Calculated results with some random noise added

| formula | space group | system | method | remark | result |
|---|---|---|---|---|---|
| α-Al2O3 | - | Si_Al-Zr_Al pair | approximate HSE06 | - | binding energy (positive if they attract) (Si_Al(-1) + Zr_Al(-1) → Si_Al–Zr_Al(-2)) 1.91 eV |
| o-HfO2 | Pca21 | Al on Hf's site next to Sc on Hf's site | approximate HSE06 | the host may rearrange around Al_Hf–Sc_Hf(0) | defect-pair binding energy for Al_Hf(0) + Sc_Hf(0) → Al_Hf–Sc_Hf(0) 1.59 eV |
| α-quartz SiO2 | - | Hf_Si-Sn_Si complex | approximate HSE06 | - | neutral binding energy -0.13 eV |
| beta-Ga2O3 | - | Li_Ga-Li_i complex | approximate HSE06 | - | binding energy (positive if they attract) (Li_Ga(-1) + Li_i(+1) → Li_Ga–Li_i(0)) 0.99 eV |
| monoclinic ZrO2 | - | lanthanum atom occupying a zirconium site next to an Y_Zr substitution | approximate HSE06 | - | binding energy (attraction positive) for La_Zr(-1) + Y_Zr(-1) → La_Zr–Y_Zr(-2) -0.4 eV |
| C | Fd-3m | Si on the C site paired with a C_i interstitial | approximate HSE06 | - | binding energy of the pair in charge state -2 3.18 eV |
| germanium | - | single Sn atom replacing Ge as a nearest neighbour of Ga at a site normally held by Ge | approximate HSE06 | - | neutral-state association energy -0.5 eV |
| zinc-blende GaAs | - | single Si atom replacing Ga adjacent to interstitial H | approximate HSE06 | - | charge-conserving binding energy for Si_Ga(+1) + H_i(+1) → Si_Ga–H_i(+2) -0.48 eV |
| zircon-type HfSiO4 | - | F occupying one O site paired with Si substituting for Hf at nearest-neighbour distance | approximate HSE06 | - | binding energy (positive if they attract) (F_O(+1) + Si_Hf(+1) → F_O–Si_Hf(+2)) 0.66 eV |
| HfZrO4 | Pc | H_i defect adjacent to one Ti atom in place of a host Hf atom, an ordered alloy | approximate HSE06 | - | binding energy for all-neutral constituents 2.07 eV |
| zinc-blende InP | - | Mg_In-N_P pair | approximate HSE06 | - | charge-conserving binding energy for Mg_In(-1) + N_P(0) → Mg_In–N_P(-1) 0.53 eV |
| cubic BN | - | Si occupying one B site with the V_N defect as its nearest neighbour | approximate HSE06 | v_N can rearrange into a lower defect | binding energy (positive if they attract) (Si_B(+1) + v_N(+1) → Si_B–v_N(+2)) 0.5 eV |
| alpha-GaN | - | nearest-neighbor pair of an extra, interstitial Ga atom and a B atom occupying a Ga site | approximate HSE06 | the host may rearrange around B_Ga–Ga_i(-1) | binding energy (positive if they attract) (B_Ga(0) + Ga_i(+1) + 2 e⁻ → B_Ga–Ga_i(-1)) 3.67 eV |
| sinoite (Si2N2O) | - | nearest-neighbour pair of one F atom in place of a host O atom and one B atom in place of a host Si atom | approximate HSE06 | - | stabilization energy of the pair in B_Si(-1) + F_O(+1) → B_Si–F_O(0) 2.6 eV |
| crystalline InGaZnO4, with Ga and Zn ordered in rows | - | Sn in place of one Ga atom next to a F interstitial | approximate HSE06 | F_i can rearrange into a lower defect | binding energy of the neutral pair 3.22 eV |
| diamond cubic Si | Fd-3m | interstitial Cu immediately neighbouring Ga at a site normally held by Si | approximate HSE06 | - | binding energy with the Fermi level at the valence band's top 0.39 eV |
| 4H-SiC | - | nearest-neighbour configuration of one As atom in place of a host Si atom and the P_Si substitutional defect | approximate HSE06 | - | binding energy at E_F = the valence band's top -0.46 eV |
| alpha-quartz GeO2 | P3121 | Y_Ge-Y_Ge complex | approximate HSE06 | Y_Ge–Y_Ge(-2) has rearranged away from the named sites; Y_Ge can rearrange into a lower defect | binding energy (positive if they attract) (Y_Ge(-1) + Y_Ge(-1) → Y_Ge–Y_Ge(-2)) 0.53 eV |
| SiGe, ordered as zinc blende (the real alloy is random) | - | P_Si-Sn_Ge complex | approximate HSE06 | P_Si–Sn_Ge(+1) can rearrange into a lower defect; P_Si(+1) can rearrange into a lower defect; Sn_Ge(0) can rearrange into a lower defect | binding energy with the Fermi level at mid-gap -0.37 eV |
| wurtzite AlN | P63mc | Be_Al-Zn_Al complex | approximate HSE06 | - | energy gain upon Be_Al(0) + Zn_Al(-1) → Be_Al–Zn_Al(-1) 0.39 eV |
| zinc-blende ZnSe | - | In_Zn-N_Se complex | approximate HSE06 | - | binding energy, neutral complex from neutral partners 3.26 eV |
| zinc-blende CdTe | - | single Na atom replacing Cd and P on the Te sublattice side by side | approximate HSE06 | the host may rearrange around Na_Cd–P_Te(+2); the host may rearrange around P_Te(+1) | binding energy (positive if they attract) (Na_Cd(-1) + P_Te(+1) + 2 h⁺ → Na_Cd–P_Te(+2)) 0.67 eV |